Predictions of a model fitted to DFT for known or invented materials (not simulated directly)

Calculations on amorphous Al2O3 with an Au3Nb overlayer with ML-r2SCAN (remark: a learned potential made the glass) yield an unrelaxed work of separation of 0.67 J/m².
With ML-r2SCAN, we obtain for amorphous HfSiO4 with a Zr3Al overlayer, with 2 O/nm² at the interface (remark: a learned potential made the glass) an unrelaxed work of separation of 2.42 J/m².
With ML-r2SCAN, we obtain for amorphous HfO2 with a ScSi overlayer (remark: a learned potential made the glass) an unrelaxed work of separation of 2.92 J/m².
Calculations on amorphous Al2O3 with a Cr3Ta overlayer, with 2 O/nm² at the interface with ML-r2SCAN (remark: a learned potential made the glass) yield an unrelaxed work of separation of 2.51 J/m².
Calculations on amorphous HfO2 with a VW overlayer, with 2 O/nm² at the interface with ML-r2SCAN (remark: a learned potential made the glass) yield an unrelaxed work of separation of 3.32 J/m².
Calculations on amorphous SiO2 with a HfCu overlayer with ML-r2SCAN (remark: a learned potential made the glass) yield an unrelaxed work of separation of 2.08 J/m².
Calculations on W3Os on amorphous HfO2 with ML-r2SCAN (remark: a learned potential made the glass) yield an unrelaxed work of separation of 3.04 J/m².
Calculations on amorphous ZrO2 with a largely disordered Lu overlayer, with 2 O/nm² at the interface with ML-r2SCAN (remark: a learned potential made the glass) yield an unrelaxed work of separation of 5.53 J/m².